Surrogate-model predictions

## θ-Al2O3 in C2/m, monoclinic, Ca_Al-Sn_Al pair
surrogate HSE06 results
remark: shallow levels aren't counted
transition level ε(2+/+) measured from the VBM: 0.06 eV

## Si, Cr_i-N_i pair
surrogate HSE06 results
remark: shallow levels aren't counted
transition level ε(+/0) measured from the VBM: 0.42 eV

## 4H-SiC, B_C-Mg_Si pair
surrogate HSE06 results
remark: shallow levels aren't counted
transition level ε(+/0) measured from the VBM: 0.43 eV